A fitted model's guesses (not simulated directly).

TeS (space group P4_2/m, no. 84) / ML-r2SCAN shifted to the HSE06 gap / α at 589 nm (direct transitions only): 4 per μm